Source of all values: a machine-learned model estimating the named method's output, not calculations or measurements. Some random noise has been added.

For the segregation energy per atom (most stable interface position minus a position inside the semiconductor) for the F_i defect at the junction of Pt (fcc) and Si(110) (remark: an idealized interface), the estimated r2SCAN value is about -2.0 eV.
Property: interfacial dopant segregation energy; system: the Mo_i defect at the interface between ZrGe and Si(001) (remark: an idealized interface); estimated r2SCAN value: -3.0 eV.
In estimated HSE06, the neutral-pair binding energy (positive when the pair is more stable than its separate neutral parts) associated with Ca on the Ge sublattice adjacent to one In atom in place of a host Ge atom in germanium is 0.66 eV.
Within estimated r2SCAN, the impurity-modified work of separation for the Pt3Sn(111)/fluorite-type CaF2(111) interface after the addition of Cl at a dose of 1.3e15 cm^-2 (remark: not checked against measurements) comes to 0.0 J/m2.
